Q: What does ML-DFT-r2SCAN give for glassy Ge57As39Te4 (remark: a learned potential made the glass)?
A: The ε(0) is 22.4.

Q: What does ML-DFT-r2SCAN give for glassy (Al2O3)0.258(ZrO2)0.424(GeO2)0.252(Sc2O3)0.066 (remark: a learned potential made the glass)?
A: The ε(0) is 13.8.

Task: estimate the ML-DFT-r2SCAN result for amorphous Ag33Si8S38Se21 (remark: a learned potential made the glass).
Answer: ε(0) 15.2

Task: estimate the ML-DFT-r2SCAN result for glassy Ge39Si42Se19 (remark: a learned potential made the glass).
Answer: ε(0) 16.1